ML estimates for materials that may not exist:

Mg4Cd11ZnTe16 [I-42m] / ML-HSEsol / predicted band-gap energy 1.92 eV
SP7 [#1] / ML-HSE06 / predicted band-gap energy 1.85 eV
TiFe3La3SrO12 [#146] / ML-HSE06 / predicted band-gap energy 3.58 eV
WBa2O5 [#62] / ML-HSE06 / predicted band-gap energy 4.33 eV
Ga36AsN35 [#62] / ML-HSE06 / predicted band-gap energy 2.06 eV
MoNiF6 [#12] / ML-HSE06 / predicted band-gap energy 2.27 eV
Ag2MnCl4 [I-42m] / ML-HSE06 / predicted band-gap energy 3.57 eV
Ca2YBiO6 [C2/m] / ML-HSE06 / predicted band-gap energy 3.67 eV
Sc5Zn6N9 [#164] / ML-G0W0 with spin-orbit coupling / predicted band-gap energy 1.64 eV
Be2Co3O2N2 [#166] / ML-GW (G₀W₀@r2SCAN) / predicted band-gap energy 1.22 eV
C14H14TePO2 [P-1] / ML-HSE06 / predicted band-gap energy 3.05 eV
ZrCu2K2Se4 [#44] / ML-G0W0 with spin-orbit coupling / predicted band-gap energy 2.39 eV